silicon carbide (110) (zinc blende type)–molybdenum(110) interface by ML-r2SCAN+rVV10 with HSE06 band edges -> Schottky barrier to the conduction band 0.55 eV
BaLaTiInAg₂Au₂ [C2/m] by ML-r²SCAN -> predicted E_gap 0.00 eV